# Values estimated by a neural network for materials that may not exist (not simulated directly)

ML-r2SCAN+rVV10 run on silver(I) telluride (space group Fm-3m) finished: vibrational free energy (600 K) = -284 meV/atom